Within ML-DFT (r2SCAN), the Ta-Fe-Ni-Mo compound Ta5Fe4Ni5Mo6 (space group P4/mmm) is found to have a 11 component of the elastic stiffness tensor in Voigt notation of 361 GPa.

Within ML-r2SCAN shifted to the HSE06 gap, SrBaP4O12 (space group C2/c) is found to have a long-wavelength Δn of 0.0205.

Within ML-r2SCAN+rVV10, amorphous Sb40Ge24Te29Se7 (remark: a learned potential made the glass) is found to have a mean bond length ⟨d⟩ of 2.759 Å.

Within ML-DFT (r2SCAN), LuFeSn4Pd9 (space group P4/mmm) is found to have a reflectivity at 633 nm of 60.3 %.

amorphous 78.8SnO2-12.7In2O3-8.5Ga2O3 (mol%) was studied in ML-r2SCAN+rVV10 (remark: a learned potential made the glass), where its average cation CN equals 5.71.

Within ML-DFT (r2SCAN), the Nb-Co-Ga compound NbCo3Ga2 (space group P-3m1) is found to have an ε″ (interband, 0.75 eV) of 21.7.

Within ML-r2SCAN+rVV10 and r2SCAN, NaZnN (sodium zinc nitride) (space group P6_3mc) is found to have a largest piezoelectric energy harvesting (PEH) figure of merit of 1.64 GPa.

RbCa2V6InGe2O22 (space group C2/c) was studied in ML-r2SCAN shifted to the HSE06 gap, where its static refractive index n(0) equals 1.96.

Within ML-DFT (r2SCAN), YIrIn3 (space group Pm-3m) is found to have a reflectivity at 650 nm of 50.4 %.

Within ML-r2SCAN+rVV10 with HSE06 band edges, WS2 (0001) on a CaSO4 (010) substrate is found to have a conduction band lineup (film measured from the substrate) of -3.69 eV.

Within ML-DFT (r2SCAN), La4Sc2Pd3W3 (space group R-3) is found to have an ε″ (interband, 1.5 eV) of 30.5.

Rb6ThSb4O7F16 (space group C2/m) (for T = 300 K) was studied in ML-DFT (r2SCAN), where its percentage contribution of four-phonon processes to the scattering of heat-carrying phonons equals 21.1.